Estimates for ideal, clean interfaces

## scheelite-structured barium tungstate (101)/tantalum(110) interface
ML-r2SCAN+rVV10 results
remark: this method failed a lab check: a work of adhesion's change between two substrates
work of separation: 0.9 J/m²